Compound & Symmetry & System & Method & Median lifetime (heat carriers) [ps] \\
\hline
LaZn$_2$CuO$_6$ & #14 & evaluated at temperature T = 300 K & ML-r²SCAN+U & 9.1 \\
BaCa$_2$P$_2$ & #164 & evaluated at temperature T = 300 K & ML-r²SCAN+rVV10 & 16.5 \\
FeBi$_2$S$_4$ & #12 & evaluated at temperature T = 300 K & ML-r²SCAN+rVV10 & 6.6 \\
Mg$_3$Sr$_2$CaTe$_6$ & #2 & evaluated at temperature T = 300 K & ML-r²SCAN+rVV10 & 13.6 \\
Dy2CoSnO6 & P21/c & at 300 K & ML-r²SCAN+U & 11.5 \\
Rb2Mg2NpS7 & P21/m & at 300 K & ML-r²SCAN+rVV10 & 8.7 \\
RbNd2CuSe4 & Cmcm & at 300 K & ML-r²SCAN & 13.5 \\
Ca$_6$Ge$_2$NF & #225 & evaluated at temperature T = 300 K & ML-r²SCAN & 3.43 \\
SrSb$_2$S$_2$O$_2$ & #4 & evaluated at temperature T = 300 K & ML-r²SCAN+rVV10 & 7.7 \\
LaYO$_2$F$_2$ & #8 & evaluated at temperature T = 300 K & ML-r²SCAN & 6.1 \\
KLa$_3$Ag$_2$P$_6$S$_{18}$ & #35 & evaluated at temperature T = 300 K & ML-r²SCAN+rVV10 & 11.2 \\
Mg$_4$Se$_3$S & #121 & evaluated at temperature T = 300 K & ML-r²SCAN+rVV10 & 50 \\